Output of a DFT surrogate for possibly hypothetical materials (not calculations):

formula & functional & remark & valence band lineup (first layer measured from the second layer) [eV] \\
\hline
In0.875Al0.125Sb/CdSe0.125Te0.875 heterostructure, strained to In0.75Ga0.25Sb (001) & ML-HSE06 + spin-orbit coupling & this method failed a lab check & 0.7 \\
AlAs0.5625Sb0.4375/MgS on InP(001) & ML-HSE06 + spin-orbit coupling & this method failed a lab check & 2.4 \\
In0.1875Al0.8125P/GaAs0.6875P0.3125 heterostructure, strained to In0.045Ga0.955As (001) & ML-HSE06 + spin-orbit coupling & this method failed a lab check & -0.8 \\
In0.4375Ga0.5625As0.75Sb0.25/In0.1875Ga0.8125As on InAs(110) & ML-HSE06 + spin-orbit coupling & this method failed a lab check & 0.1 \\
GaP0.1875Sb0.8125/AlAs heterostructure, strained to InP (001) & ML-HSE06 + spin-orbit coupling & this method failed a lab check & 1.1 \\
In0.3125Al0.6875As0.75Sb0.25/In0.6875Al0.125Ga0.1875As0.3125P0.6875 on InP(001) & ML-HSE06 + spin-orbit coupling & this method failed a lab check & 0.3 \\
In0.6875Al0.3125P/MgSe0.5Te0.5 heterostructure, strained to Ge (110) & ML-HSE06 + spin-orbit coupling & this method failed a lab check & 0.1 \\
AlAs/InAs0.5P0.5 heterostructure, strained to GaP0.875Sb0.125 (001) & ML-HSE06 + spin-orbit coupling & this method failed a lab check & -0.6 \\
Al0.4375Ga0.5625Sb/In0.9375Al0.0625As0.3125P0.6875 heterostructure, strained to GaAs0.3125Sb0.6875 (001) & ML-HSE06 + spin-orbit coupling & this method failed a lab check & 0.9 \\
In0.4375Ga0.5625As0.25P0.75/In0.3125Al0.6875P on InP(001) & ML-HSE06 + spin-orbit coupling & this method failed a lab check & 0.4 \\
In0.6875Ga0.3125As/In0.5625Al0.4375P heterostructure, strained to InP (001) & ML-HSE06 + spin-orbit coupling & this method failed a lab check & 0.6 \\
GaAs0.625Sb0.375/Ge heterostructure, strained to AlAs0.9375P0.0625 (001) & ML-HSE06 + spin-orbit coupling & this method failed a lab check & -0.1 \\